- N4 Y8 Zn1 (space group #61): ML-r2SCAN enthalpy of formation -1.19 eV per atom
- Ba6Ca4La10Al5 (space group P-1): ML-r2SCAN enthalpy of formation -0.11 eV per atom